# Estimates from a network trained on simulations for materials that may not exist

| Formula | Space group | Method | Zero-point energy correction [meV atom⁻¹] |
|---|---|---|---|
| ordered Hg0.45Zn0.55Se0.8S0.2 | No. 82 | ML-r²SCAN+rVV10 | 25.8 |